Surrogate-model predictions

orthorhombic SrNbO3(100) on a cubic RbCaF3(110) substrate
functional: ML-estimated r²SCAN+rVV10
remark: this method failed a lab check: work of separation
ideal work of separation: 0.86 J/m²

P63/mmc Zr(0001) on R-3m RbLuSe2(0001)
functional: ML-estimated r²SCAN+rVV10
remark: this method failed a lab check: work of separation
ideal work of separation: 0.36 J/m²

Fm-3m Cu(110) on P42/mnm MgF2(110)
functional: ML-estimated r²SCAN+rVV10
remark: this method failed a lab check: work of separation
ideal work of separation: 0.63 J/m²

TiSi2(001) [Fddd] on a cubic LaS(100) substrate
functional: ML-estimated r²SCAN+rVV10
ideal work of separation: 1.88 J/m²

CsCl-type YbPd(110) on a trigonal HfTe2(0001) substrate
functional: ML-estimated r²SCAN+rVV10
ideal work of separation: 1.39 J/m²

C2/m TaSb2(10-1) on Fm-3m K2Se(111)
functional: ML-estimated r²SCAN+rVV10
remark: this method failed a lab check: work of separation
ideal work of separation: 0.39 J/m²

orthorhombic Mo2C(010) on a cubic YIr2(111) substrate
functional: ML-estimated r²SCAN+rVV10
ideal work of separation: 4.11 J/m²

loellingite FeAs2(010) on a stannite Ag2ZnSnS4(001) substrate
functional: ML-estimated r²SCAN+rVV10
ideal work of separation: 0.55 J/m²

rutile RuO2(101) on a monoclinic NbAs2(20-1) substrate
functional: ML-estimated r²SCAN+rVV10
ideal work of separation: 1.87 J/m²

body-centered tetragonal In(001) on a hexagonal Sc5Si3(0001) substrate
functional: ML-estimated r²SCAN+rVV10
ideal work of separation: 2.16 J/m²

fcc Cu(110) on a cubic K2PtCl6(111) substrate
functional: ML-estimated r²SCAN+rVV10
remark: this method failed a lab check: work of separation
ideal work of separation: 1.01 J/m²

Os(0001) on NaCl(110) (rock salt structure)
functional: ML-estimated r²SCAN+rVV10
remark: this method failed a lab check: a work of adhesion's change between two substrates
ideal work of separation: 0.61 J/m²

L12 Ni3Si(100) on a tetragonal ZnGa2Se4(100) substrate
functional: ML-estimated r²SCAN+rVV10
remark: this method failed a lab check: work of separation
ideal work of separation: 2 J/m²

cubic LuRh2(100) on a L12 VIr3(100) substrate
functional: ML-estimated r²SCAN+rVV10
ideal work of separation: 5.29 J/m²

P63/mmc MoS2(0001) on R-3 ZnGeO3(0001)
functional: ML-estimated r²SCAN+rVV10
ideal work of separation: 0.49 J/m²

cubic YPt3(111) on a rhombohedral La4Ti3O12(0001) substrate
functional: ML-estimated r²SCAN+rVV10
remark: this method failed a lab check: work of separation
ideal work of separation: 2.09 J/m²